Estimated by a model fitted to DFT

estimated HSE gives B on Si's site next to Ga on O's site in alpha-quartz SiO2 [P3221] (remark: shallow levels aren't counted) a trap level Et − Ev (2+/+) of 2.14 eV.